Neural-network predictions for possibly hypothetical materials.

formula	symmetry	method	remark	result
BaNiAl6	P4/mmm, no. 123	ML-r²SCAN	-	ωp 4.71 eV
orthorhombic LaYO3(100) grown on cubic InSb(111)A	-	ML-r2SCAN+rVV10	this method failed a lab check	work of interfacial separation 0.85 J m⁻²
LaPdGa2Al	I-4m2	ML-r²SCAN	-	ωp 4.66 eV
Mg30NiMnO32	P4/mmm	ML-r2SCAN+U	-	ΔEf -2.97 eV atom⁻¹
CuP4Se8	F-43m, no. 216	ML-r²SCAN	-	ΔEf -0.04 eV atom⁻¹
SnGeC6	P63mc	ML-r²SCAN	-	incompressibility 27.3 GPa
amorphous Ta88Nb12 oxide	-	ML-r2SCAN with HSE06's shift	a learned potential made the glass; this method failed a lab check	estimated band gap energy by the Tauc method 4.51 eV
Fr2Rb5O2Br3	I4/mmm, no. 139	ML-r2SCAN+rVV10	-	conduction-band effective mass 0.37 m_e